Estimates, from a fitted model

# ML-estimated band-gap energy [electron volts]; ML-estimated dielectric constant; ML-estimated highest zone-centre phonon frequency [cm⁻¹]
Ba2SiTe2S2 is 2.42, 11.7, 523
RbSm<sub>2</sub>AgO<sub>4</sub> is 3.23, 14.9, 555
K<sub>3</sub>Ta<sub>9</sub>(TeO<sub>8</sub>)<sub>4</sub> is 3.85, 47.6, 954
K<sub>0.15</sub>Rb<sub>0.85</sub>PPbO<sub>4</sub> is 4.31, 17.8, 1083
Rb<sub>0.8</sub>Cs<sub>0.2</sub>PSe<sub>4</sub> is 2.24, 8.6, 456
Cu2ZnSn0.66Ge0.34S4 is 1.65, 10.4, 376
Cs<sub>2</sub>Ag<sub>2</sub>TeO<sub>5</sub> is 2.43, 9.2, 671
B<sub>3</sub>H<sub>7</sub>HgO<sub>9</sub> is 4.23, 5.9, 3216
H<sub>4</sub>Ru<sub>4</sub>PtO<sub>10</sub> is 0.42, 15.7, 1557
Rb<sub>2</sub>Ge<sub>0.04</sub>Pd<sub>0.96</sub>N<sub>2</sub>Cl<sub>2</sub>O<sub>4</sub> is 2.53, 4.85, 1297
SrFeSF is 1.67, 12.7, 381
Rb<sub>3</sub>B<sub>6</sub>I<sub>2</sub>ClO<sub>15</sub> is 4.32, 6.7, 1408
MgGe<sub>2</sub>Pb<sub>2</sub>O<sub>7</sub> is 3.92, 20.2, 892
Ag<sub>2</sub>Se<sub>0.99</sub>O<sub>0.01</sub> is 0.25, 20.0, 205
RbGdBr<sub>3</sub> is 1.63, 7.7, 167
CsY<sub>0.5</sub>Tb<sub>0.5</sub>BaSe<sub>3</sub> is 2.77, 11.3, 198